Estimates, from a fitted model

# ML-estimated formation energy [eV/atom]; ML-estimated bulk modulus [GPa]; ML-estimated thermal conductivity [W/(m K)]
LiHf intermetallic = 0.02 54 24.9
tantalum niobium carbide (Ta₀.₉₉Nb₀.₀₁C) = -0.75 345 59
Li₂SiN₂ = -1.12 112 10.7
Ti₂SiO₅ = -3.17 160 4.15
FeP₀.₃As₀.₇ = -0.34 139 4.44
TeCl2 = -0.51 14.9 1.22
NbRh₂ intermetallic = -0.43 260 20.8
lithium dititanate (space group C2/m) = -3.02 104 3.19
BiS₀.₂₂Te₀.₇₈Cl = -0.59 29.3 0.62
LaTeI₇ = -0.79 11.4 0.459
Pr₄Ag₂Cl₉O₂ = -2.50 47.4 0.72
SmGaS3 = -1.66 72 1.28
Eu₂RuSeO₈ = -2.15 103 3.07
AgGeN = 0.17 86 5.4
CaWH₂O₅ = -2.15 54 2.22
Zn4Si7O18 = -2.77 168 4.13
Cs2RbAs = -0.47 14.7 0.490
NaH2ClO = -1.46 22.6 1.85
Fe₂(SO₃)₃ = -1.49 41.0 2.79
Ag₃SbSe₂ = -0.16 46.8 0.220
Bi₀.₅₀₄Sb₀.₃₃₆Se = -0.29 45.6 0.63
ErBrO = -3.28 44.9 3.73
gallium vanadium oxide (Ga₂.₅₄₇V₀.₂₈₃O₄) = -2.26 187 5.2
europium ruthenium selenide (Eu₂Ru₂Se₇) = -1.06 66 1.84
AlBrO = -2.54 36.7 5.6
Al₂Ir intermetallic = -0.83 178 51
LiCd intermetallic = -0.28 36.6 91
Lu₂S₃O₁₂ = -2.37 48.8 3.60
neodymium cobalt germanide (NdCo₂Ge) = -0.52 109 10.7
Ca2TiHg2O6 = -2.31 107 1.32
FePbCl4 = -1.21 27.5 0.76
strontium pyroarsenate = -2.39 73 2.22